Output of a DFT surrogate for known or invented materials (not simulated directly):

## monoclinic Cs3GdP2Pd3S14 (#14)
ML-r2SCAN+rVV10 results
predicted bandgap: 1.70 eV

## triclinic CrAgF8 (#2)
ML-r2SCAN+U+rVV10 results
predicted bandgap: 0.81 eV